Surrogate-model predictions

formula; symmetry; case; theory; remark; result
fluorite CaF2; -; nearest-neighbor pair of substitutional germanium on the calcium sublattice and carbon at a calcium site; ML-HSE06; shallow levels aren't counted; E(+2/0) − E_VBM 4.89 eV
HfZrO4; Pc; N on O's site next to Zn on Zr's site, an ordered alloy; surrogate HSE06; shallow levels aren't counted; -1/-3 level, VBM-referenced 2.54 eV